# Surrogate-model predictions for materials that may not exist

Within ML-DFT-HSE06, BeSi₃Hg₂Se₉ [Pmma] is found to have a predicted electronic band gap of 2.26 eV.
Cu₂GeO₃ [Cmc2₁] was studied in ML-DFT-HSE06, where its predicted electronic band gap equals 1.73 eV.